Surrogate-model predictions

With ML-estimated r2SCAN+rVV10, we obtain for FeAl3Si2 (001) with a TiRu (100) overlayer a work of separation of 5.45 J/m².